Machine-learning estimates (not calculations).

* amorphous P59Y27Ta9La5: ML-r²SCAN (remark: a learned potential made the glass; the modulus is about 15% above a fully relaxed glass's) modulus of elasticity in tension 83 GPa
* amorphous ZrAlN (atomic ratio Zr:Al:N = 74:7:19): ML-r²SCAN (remark: a learned potential made the glass; the modulus is about 15% above a fully relaxed glass's) modulus of elasticity in tension 111 GPa
* amorphous NiIrGeP (atomic ratio Ni:Ir:Ge:P = 68:26:3:3): ML-r²SCAN (remark: a learned potential made the glass; the modulus is about 15% above a fully relaxed glass's) modulus of elasticity in tension 139 GPa
* amorphous B57C37H6 at 2.696 g/cm³: ML-r2SCAN+rVV10 (remark: a learned potential made the glass) modulus of elasticity in tension 432 GPa
* amorphous B19.2Pb10.4Ge9.2Si1.2O60: ML-r2SCAN+rVV10 (remark: a learned potential made the glass) modulus of elasticity in tension 38 GPa
* amorphous GeSiTe (atomic ratio Ge:Si:Te = 30:27:43): ML-r2SCAN+rVV10 (remark: a learned potential made the glass) modulus of elasticity in tension 35 GPa
* amorphous Si63B29Zr8: ML-r²SCAN (remark: a learned potential made the glass; the modulus is about 15% above a fully relaxed glass's) modulus of elasticity in tension 114 GPa
* amorphous Sr28.6Mg17Si2.9O51.5: ML-r2SCAN+rVV10 (remark: a learned potential made the glass) modulus of elasticity in tension 68 GPa
* amorphous Zr21.1Sc16.6O53N9.4: ML-r2SCAN+rVV10 (remark: a learned potential made the glass) modulus of elasticity in tension 144 GPa
* amorphous SiTeSe (atomic ratio Si:Te:Se = 28:7:65): ML-r2SCAN+rVV10 (remark: a learned potential made the glass) modulus of elasticity in tension 12 GPa
* amorphous La40.6Sc2.6O40.9N15.9: ML-r2SCAN+rVV10 (remark: a learned potential made the glass) modulus of elasticity in tension 70 GPa
* amorphous In67Zn23Sb10 oxide: ML-r2SCAN+rVV10 (remark: a learned potential made the glass) modulus of elasticity in tension 106 GPa
* amorphous GeTeSe (atomic ratio Ge:Te:Se = 7:36:57): ML-r2SCAN+rVV10 (remark: a learned potential made the glass) modulus of elasticity in tension 16 GPa
* amorphous GeAsTeSe (atomic ratio Ge:As:Te:Se = 14:27:53:6): ML-r2SCAN+rVV10 (remark: a learned potential made the glass) modulus of elasticity in tension 20 GPa
* amorphous Si25.7B13.3O40.3N20.7: ML-r2SCAN+rVV10 (remark: a learned potential made the glass) modulus of elasticity in tension 94 GPa
* amorphous NiB (atomic ratio Ni:B = 47:53, ρ = 2.518 g/cm³): ML-r2SCAN+rVV10 (remark: a learned potential made the glass) modulus of elasticity in tension 254 GPa
* amorphous Ti26.9Hf11.5O30.8N30.8: ML-r2SCAN+rVV10 (remark: a learned potential made the glass) modulus of elasticity in tension 160 GPa
* amorphous Si25Sr15.3O48.3N11.3: ML-r2SCAN+rVV10 (remark: a learned potential made the glass) modulus of elasticity in tension 77 GPa
* amorphous B44Nb33Y23 oxide: ML-r2SCAN+rVV10 (remark: a learned potential made the glass) modulus of elasticity in tension 73 GPa
* amorphous Al28.9La9.9B2.5O52.3N6.5: ML-r2SCAN+rVV10 (remark: a learned potential made the glass) modulus of elasticity in tension 113 GPa
* amorphous FeTeSe (atomic ratio Fe:Te:Se = 36:47:17): ML-r2SCAN+rVV10 (remark: a learned potential made the glass) modulus of elasticity in tension 27 GPa
* amorphous GaGeSbS (atomic ratio Ga:Ge:Sb:S = 15:18:23:44): ML-r2SCAN+rVV10 (remark: a learned potential made the glass) modulus of elasticity in tension 36 GPa
* amorphous Ge55Se45: ML-r2SCAN+rVV10 (remark: a learned potential made the glass) modulus of elasticity in tension 36 GPa
* amorphous AsTeS (atomic ratio As:Te:S = 6:67:27): ML-r2SCAN+rVV10 (remark: a learned potential made the glass) modulus of elasticity in tension 18 GPa
* amorphous GeTeSe (atomic ratio Ge:Te:Se = 19:9:72): ML-r2SCAN+rVV10 (remark: a learned potential made the glass) modulus of elasticity in tension 14 GPa
* amorphous Pb44La22Sb21Si13 oxide: ML-r2SCAN+rVV10 (remark: a learned potential made the glass) modulus of elasticity in tension 45 GPa
* amorphous BaH (atomic ratio Ba:H = 68:32, ρ = 2.476 g/cm³): ML-r2SCAN+rVV10 (remark: a learned potential made the glass) modulus of elasticity in tension 34 GPa
* amorphous Ti26.5Ta5.8O67.6: ML-r2SCAN+rVV10 (remark: a learned potential made the glass) modulus of elasticity in tension 116 GPa
* amorphous Si26.77P4.52W0.97O67.74: ML-r2SCAN+rVV10 (remark: a learned potential made the glass) modulus of elasticity in tension 62 GPa
* amorphous MoLaWP (atomic ratio Mo:La:W:P = 59:14:5:22): ML-r²SCAN (remark: a learned potential made the glass; the modulus is about 15% above a fully relaxed glass's) modulus of elasticity in tension 124 GPa
* Si-doped WO3 glass (21 cation % Si): ML-r2SCAN+rVV10 (remark: a learned potential made the glass) modulus of elasticity in tension 40 GPa
* amorphous Zn35.4In8.9Si2.3O53.4: ML-r2SCAN+rVV10 (remark: a learned potential made the glass) modulus of elasticity in tension 94 GPa